Estimates, from a fitted model

For each compound: ML-estimated low-frequency dielectric constant; ML-estimated volume per atom [Å³/atom]; ML-estimated compression modulus [GPa]
Al₀.₀₃In₀.₉₇SiSe₃ = 13 25.2 37
Ca4PrEu3O10 = 18 14.81 110
ErNbO₆Ti = 26 11.86 160
Ti₀.₉Ga₀.₁O₂ = 45 10.82 200
ordered Cs₀.₅Li₀.₅Br = 7.7 32.4 16
Mg₀.₉₃Fe₀.₀₇O (space group Fm3̄m) = 11 9.47 170
Ca₂EuSbO₆ = 17 13.22 140
LiCaICl₂ = 9 26.7 23
Sc₀.₆Yb₁.₄Si₂O₇ = 10 12.23 160
BaHf₀.₁Zr₀.₉O₃ = 50 14.72 160
Cs₀.₀₅K₀.₉₅MgP₃O₉ = 5.9 13.40 57
PbTi₀.₂₄Sn₀.₇₆O₃ = 180 13.58 110
Tb2V4CoO14 = 12 13.34 90
Ag₀.₉₅Rb₀.₀₅BiMoWO₈ (space group I4₁/a) = 25 13.66 80
Ca₅AsNb₃S₁₅ = 14 22.4 43
Mg₂Nb₂O₇ (space group P1̄) = 15 11.91 120